# ML estimates for known or invented materials

[ML-r²SCAN] Zr2MnFeB6P8 (Fdd2): predicted band gap = 0.00 eV
[ML-r2SCAN with HSE06 band edges] Mo3Si/GaN(10-10) contact (remark: this method failed a lab check): n-type Schottky barrier height = 0.90 eV
[ML-HSE06] C13H18N2O4 (Cc): predicted band gap = 4.27 eV
[ML-HSE06] La2Si2O7 (P-1), substitutional titanium on the oxygen site (remark: further charges may be stable): transition level ε(0/-1) measured from the VBM = 4.74 eV
[ML-r2SCAN+rVV10 with HSE06 band edges] Fd-3m YNi2(110) on P4/nbm BaAl2Te4(100) (remark: this method failed a lab check): n-type Schottky barrier height = 0.40 eV
[ML-r²SCAN] CaTiCo6Ru2Pb7 (Pmm2): compression modulus = 72 GPa
[ML-r2SCAN+rVV10 with HSE06 band edges] P-3m1 Ba5Nb4O15(0001) on Fm-3m Rb2O(111): Ev(Ba5Nb4O15) - Ev(Rb2O) = -2.38 eV
[ML-r2SCAN+rVV10] a-Al32Te52S16 (remark: a learned potential made the glass): formation energy E_f = -0.48 eV/atom